Surrogate-model predictions

[estimated r2SCAN+rVV10] monoclinic BiVO4(010) covered by PtS(001): ideal work of separation (W_sep) = 0.44 J m⁻²
[estimated r2SCAN+rVV10] AgMg(110)/N-terminated tungsten carbide-structured TaN(0001) interface (remark: this method has passed no lab check, and failed one on pairs that react): separation work = 3.34 J m⁻²
[estimated r2SCAN+rVV10] WSi2(001) covered by TaN(10-10) [P-6m2]: ideal work of separation (W_sep) = 1.98 J m⁻²
[estimated r2SCAN+rVV10] Ibam Ba2ZnBi2(010) on Ama2 Sr2GeSe4(010): ideal work of separation (W_sep) = 0.61 J m⁻²
[estimated r2SCAN+rVV10] Ag(001) on MoN(10−11) (δ-MoN structure) (remark: this method has passed no lab check, and failed one on pairs that react): separation work = 2.08 J m⁻²
[estimated r2SCAN+rVV10] SrTe(100) covered by TiH2(101) (remark: this method failed a lab check: work of separation): ideal work of separation (W_sep) = 0.55 J m⁻²
[estimated r2SCAN+rVV10] Cmmm BiTi8O7(010) on R-3m Ba2PCl(0001) (remark: this method failed a lab check: work of separation): ideal work of separation (W_sep) = 0.69 J m⁻²
[estimated r2SCAN+rVV10] Ge2ON2(110) covered by NdHg(100) (remark: this method failed a lab check: work of separation): ideal work of separation (W_sep) = 3.32 J m⁻²
[estimated r2SCAN+rVV10] HfS2(0001) covered by AuSn(10-11) (remark: this method failed a lab check: work of separation): ideal work of separation (W_sep) = 0.49 J m⁻²
[estimated r2SCAN+rVV10] Nb2GaC(0001) covered by Yb(100): ideal work of separation (W_sep) = 2.56 J m⁻²
[estimated r2SCAN+rVV10] P63/mmc Ti3Al(0001) on R-3c AlF3(0001) (remark: this method failed a lab check: work of separation): ideal work of separation (W_sep) = 1.75 J m⁻²
[estimated r2SCAN+rVV10] LaOF(101) covered by Co2MnGe(111) (remark: this method failed a lab check: work of separation): ideal work of separation (W_sep) = 1.65 J m⁻²
[estimated r2SCAN+rVV10] Ba2ZnAs2(010) covered by SrMg2N2(0001): ideal work of separation (W_sep) = 0.64 J m⁻²
[estimated r2SCAN+rVV10] TaS3(10-1) covered by Mo3Si(110): ideal work of separation (W_sep) = 2.54 J m⁻²
[estimated r2SCAN+rVV10] V3S(110) covered by CoSi(100): ideal work of separation (W_sep) = 3.56 J m⁻²
[estimated r2SCAN+rVV10] R-3c Ni3C(01-12) on P63/mmc BaNiO3(11-20) (remark: this method failed a lab check: work of separation): ideal work of separation (W_sep) = 1.88 J m⁻²
[estimated r2SCAN+rVV10] La4Ti3O12(0001) covered by SrSb2O6(11-20): ideal work of separation (W_sep) = 1.38 J m⁻²
[estimated r2SCAN+rVV10] ZnTe(111)B covered by Hf3Al3C5(0001) (remark: this method failed a lab check: work of separation): ideal work of separation (W_sep) = 1.32 J m⁻²
[estimated r2SCAN+rVV10] Cmc21 Ca3Ti2O7(100) on F-43m GaAs(110): ideal work of separation (W_sep) = 0.59 J m⁻²
[estimated r2SCAN+rVV10] Ga7Te10(01-12) covered by Rb2PtCl6(110): ideal work of separation (W_sep) = 0.37 J m⁻²
[estimated r2SCAN+rVV10] OsSb2(010) covered by BaNbO3(100) (remark: this method failed a lab check: work of separation): ideal work of separation (W_sep) = 1.21 J m⁻²
[estimated r2SCAN+rVV10] V3Ge(100) covered by ThSe(100): ideal work of separation (W_sep) = 2.14 J m⁻²
[estimated r2SCAN+rVV10] Ni(111)/WB(112) interface (remark: this method has passed no lab check, and failed one on pairs that react): separation work = 4.49 J m⁻²
[estimated r2SCAN+rVV10] IrSb3(110) covered by PbTe(100): ideal work of separation (W_sep) = 0.88 J m⁻²
[estimated r2SCAN+rVV10] tetragonal GeO2(100) covered by MgB4(100): ideal work of separation (W_sep) = 1.42 J m⁻²
[estimated r2SCAN+rVV10] V3Ge(111) covered by Fe2B(101): ideal work of separation (W_sep) = 4.51 J m⁻²
[estimated r2SCAN+rVV10] CuGaO2(01-12) covered by LiF(100): ideal work of separation (W_sep) = 0.41 J m⁻²
[estimated r2SCAN+rVV10] Bi2Se3O10(110) covered by Pa(110) (remark: this method failed a lab check: work of separation): ideal work of separation (W_sep) = 6.48 J m⁻²
[estimated r2SCAN+rVV10] Rh2P(111) covered by Pd3Te2(110): ideal work of separation (W_sep) = 2.2 J m⁻²
[estimated r2SCAN+rVV10] V3S(101) covered by Zr2Ni(110): ideal work of separation (W_sep) = 3.66 J m⁻²
[estimated r2SCAN+rVV10] Pb(001)/ThO2(111) interface (remark: this method failed a lab check: a work of adhesion's change between two substrates): separation work = 0.39 J m⁻²
[estimated r2SCAN+rVV10] NiAl(111) covered by HoRh(110): ideal work of separation (W_sep) = 3.31 J m⁻²